Surrogate-model predictions

The Fe_i-K_i pair in zinc-blende ZnSe was studied in surrogate HSE06 (remark: shallow levels aren't counted), where its +3/+2 thermodynamic level (from VBM) equals 0.12 eV.
Within surrogate HSE06, a vacancy of N next to interstitial Mn in wurtzite GaN (remark: shallow levels aren't counted) is found to have a position of the +1/0 level above the VBM of 2.48 eV.
Ga on Mg's site next to S on O's site in rock-salt MgO was studied in ML-HSE06 (remark: shallow levels aren't counted), where its transition level above valence band (+1/-1) equals 5.56 eV.
The V_Te-C_i pair in zinc-blende ZnTe was studied in ML-predicted HSE06 (remark: shallow levels aren't counted), where its ε(0/-1) above the valence band maximum equals 1.66 eV.
Within ML-predicted HSE06, a nearest-neighbor pair of Ru replacing a C atom and substitutional Ga on the Si sublattice in 4H-SiC in P63mc (remark: shallow levels aren't counted) is found to have a location of ε(+3/+2) above the valence band edge of 1.04 eV.
An interstitial N atom and a single C atom replacing Al side by side in alpha-Al2O3 in R-3c was studied in estimated HSE06 (remark: shallow levels aren't counted), where its +2/0 ionization level above the VBM equals 2.45 eV.
Interstitial Mn beside substitutional Ba on the Zr sublattice in monoclinic ZrO2 was studied in surrogate HSE06 (remark: shallow levels aren't counted), where its transition level above valence band (+4/+3) equals 0.57 eV.
Within estimated HSE06, a single Ag atom replacing La paired with B on the La sublattice at nearest-neighbour distance in rhombohedral LaAlO3 in R-3c (remark: shallow levels aren't counted) is found to have a ε(-1/-2) referenced to the valence band edge of 1.25 eV.
The Cu_i-Ni_i complex in bixbyite In2O3 was studied in ML-estimated HSE06 (remark: shallow levels aren't counted), where its thermodynamic charge transition level (+4/+3) from the valence band equals 0.74 eV.
Within surrogate HSE06, Y on Si's site next to interstitial Na in alpha-quartz SiO2 (remark: shallow levels aren't counted) is found to have a E(+2/+1) − E_VBM of 0.18 eV.
Within ML-predicted HSE06, the 1NN complex of the Li_i defect with Ta occupying one Hf site in baddeleyite-type HfO2 (remark: shallow levels aren't counted) is found to have a ε(0/-1) − E_V of 5.58 eV.
Fe on the Ge sublattice next to the H_i defect in diamond-cubic Ge was studied in estimated HSE06 (remark: shallow levels aren't counted), where its +1/-1 level relative to the VBM equals 0.41 eV.
Within ML-estimated HSE06, the nearest-neighbour configuration of a single Y atom replacing B and an interstitial Ni atom in cubic BN (remark: shallow levels aren't counted) is found to have a ε(0/-1) above the valence band maximum of 5.16 eV.
As on Si's site next to interstitial Fe in SiGe, ordered as zinc blende (the real alloy is random) was studied in ML-predicted HSE06 (remark: shallow levels aren't counted), where its location of ε(+1/0) above the valence band edge equals 1.06 eV.
Within ML-HSE06, W on Ti's site next to interstitial Cu in anatase TiO2 in I41/amd (remark: shallow levels aren't counted) is found to have a location of ε(+2/+1) above the valence band edge of 3.4 eV.
A complex of S replacing an O atom and Sc on the Sr site in tetragonal SrTiO3 was studied in ML-HSE06 (remark: shallow levels aren't counted), where its +3/+1 ionization level above the VBM equals 1.56 eV.
Within ML-estimated HSE06, O occupying one Y site next to substitutional Mg on the Y site in cubic Y2O3 in Ia-3 (remark: shallow levels aren't counted) is found to have a -3/-4 thermodynamic level (from VBM) of 4.28 eV.
Within ML-estimated HSE06, the Fe_Zn-Hf_In pair in InGaZnO4 in P2/m (an ordered alloy) (remark: shallow levels aren't counted) is found to have a +2/+1 thermodynamic level (from VBM) of 1.82 eV.
Hf on Si's site next to interstitial H in sinoite (Si2N2O) was studied in ML-estimated HSE06 (remark: shallow levels aren't counted), where its E(-1/-3) − E_VBM equals 6.61 eV.
Within surrogate HSE06, a complex of an empty S lattice site and one Ni atom in an interstitial position at nearest-neighbour separation in 2H-WS2 in P63/mmc (remark: shallow levels aren't counted) is found to have a position of the 0/-1 level above the VBM of 1.17 eV.
Interstitial Be next to Hf occupying one Ga site in β-Ga2O3 in C2/m was studied in estimated HSE06 (remark: shallow levels aren't counted), where its +3/+1 charge-state transition energy above the VBM equals 3.61 eV.
Within ML-predicted HSE06, indium replacing an aluminum atom beside an iron atom occupying an aluminum site in 2H-AlN (remark: shallow levels aren't counted) is found to have a ε(+1/0) above the valence band maximum of 0.45 eV.
The As_O-Cu_i complex in hexagonal La2O3 in P-3m1 was studied in estimated HSE06 (remark: shallow levels aren't counted), where its transition level above valence band (+6/+4) equals 1.65 eV.
W on In's site next to interstitial O in CuAu-I ordered InGaAs2 in P-4m2 (an ordered alloy) was studied in ML-estimated HSE06 (remark: shallow levels aren't counted), where its transition level above valence band (+2/+1) equals 0.19 eV.
An extra Co atom between lattice sites paired with a single Si atom replacing C at nearest-neighbour distance in cubic diamond (C) was studied in estimated HSE06 (remark: shallow levels aren't counted), where its location of ε(0/-1) above the valence band edge equals 4.42 eV.
Within estimated HSE06, interstitial Fe next to interstitial Ni in diamond cubic Si in Fd-3m (remark: shallow levels aren't counted) is found to have a transition level above valence band (+1/0) of 0.74 eV.
C substituting for O adjacent to the F_O substitutional defect in zircon, ZrSiO4 was studied in estimated HSE06 (remark: shallow levels aren't counted), where its ε(-1/-3) above the valence band maximum equals 6.21 eV.
Within ML-predicted HSE06, Sb on the Ga sublattice in the first coordination shell of Se at a site normally held by As in zinc-blende GaAs (remark: shallow levels aren't counted) is found to have a transition level above valence band (+3/+1) of 0.81 eV.
Within ML-HSE06, the V_As-N_i complex in zinc-blende AlAs in F-43m (remark: shallow levels aren't counted) is found to have a transition level above valence band (0/-1) of 1.75 eV.
Within estimated HSE06, a nearest-neighbor pair of a Mg atom occupying a Zn site and As in place of one S atom in zinc-blende ZnS (remark: shallow levels aren't counted) is found to have a thermodynamic charge transition level (+1/0) from the valence band of 0.47 eV.
Within ML-predicted HSE06, a nearest-neighbor pair of tantalum in place of one hafnium atom and a B_Zr substitution in HfZrO4 in Pc (an ordered alloy) (remark: shallow levels aren't counted) is found to have a transition level for -1/-2 relative to the VBM of 5 eV.
Within ML-estimated HSE06, Si on the Cu site beside Mo substituting for Cu in cuprite Cu2O (remark: shallow levels aren't counted) is found to have a E(+1/0) − E_VBM of 1.16 eV.